A machine-learned model estimated all of the following values to approximate the stated functional; they are not calculations or measurements. Some random noise has been added.

In estimated HSE06, the E_bind (neutral pair from neutral constituents, > 0 is attractive) associated with a ruthenium interstitial paired with bromine on a lattice site in germanium (Ge) is about 2.30 eV.
If you need the E_b (> 0 is attractive) for neutral pair from neutral constituents for Mg on Ge's site next to interstitial Na in diamond-cubic Ge (Fd-3m), estimated HSE06 gives 1.8 eV.
The predicted binding energy of the added interstitial for the Ta_i defect held at a vacant site bordered by three Zn in substitutional positions in diamond-cubic Ge (Fd-3m) (remark: all defects neutral), using estimated HSE06, is 2.2 eV.
Within the estimated r2SCAN approximation, the work of separation after relaxation for a film of Sn(100) on NbN(001) with oxygen at 6.2 atoms per nm² at the interface (remark: not checked against measurements) takes the value about 0.5 J/m².
Estimated r2SCAN | the manganese interstitial at the plane of contact between YGe and SiGe(001) (remark: an idealized interface) | minimum segregation energy (interface minus semiconductor interior, at the most favourable site) | about -1.2 eV
The relaxed adhesion energy (work per area to split the interface, minimized over which surface keeps the impurity) that estimated r2SCAN assigns to Ru(0001)/α-cristobalite-type SiO$_2$(101) with chlorine impurities at 1.2e15 cm⁻² between film and substrate (remark: not checked against measurements) is 0.1 J/m².
The estimated HSE06 value of the binding energy (neutral pair from neutral constituents, positive means attraction) for Te on C's site next to Zr on Si's site in 4H-SiC (P63mc) is about 0.4 eV.
The entry for the SrSi/Si(110) heterointerface hosting the P_Si substitutional defect (remark: an idealized interface) records the estimated r2SCAN segregation energy (minimum dopant energy over interface sites minus its energy within the semiconductor) as about -1.1 eV.
What does estimated r2SCAN give for the minimum segregation energy (interface minus semiconductor interior, at the most favourable site) of interstitial zinc at the interface between TaNi$_3$ (relaxed from COD 1522612) and Si(001) (remark: an idealized interface)? -2.6 eV.
For the pair binding energy (isolated defects minus complex) for neutral pair from neutral constituents of P on Sn's site next to interstitial N in alpha-SnO (P4/nmm), estimated HSE06 yields about 1.9 eV.
Evaluating the interfacial work of separation (both surfaces relaxed, impurity retained by the one that binds it more strongly) for the TiN(001)/AlF$_3$(01-12) interface with 4.2e14 atoms/cm² of sulfur (remark: not checked against measurements) with estimated r2SCAN gives about 0.4 J/m².
Modelling interstitial Co next to interstitial Mo in diamond-cubic Ge (Fd-3m) with estimated HSE06, one finds that the pairing energy for neutral defects (energy released on pairing) is 1.04 eV.
Our estimated HSE06 estimate of the association energy (positive = bound) for neutral defects for a pair made of C at the N position and a B interstitial defect in GaN is about 3.9 eV.
Method: estimated HSE06; property: neutral-interstitial binding energy; structure: a vacancy whose nearest neighbours include three P in diamond-cubic Ge (Fd-3m) after capturing one silver atom in an interstitial position; value: 3.9 eV.
What does estimated HSE06 give for the binding energy (positive if they attract) (between neutral defects) of Ca on Zn's site next to interstitial O in zinc-blende ZnSe (F-43m)? 1.0 eV.
Estimated HSE06 predicts the E$_{b}$ for neutral pair from neutral constituents (positive = bound) for a pair made of a C interstitial and a N interstitial in fluorite calcium fluoride to be 5.8 eV.
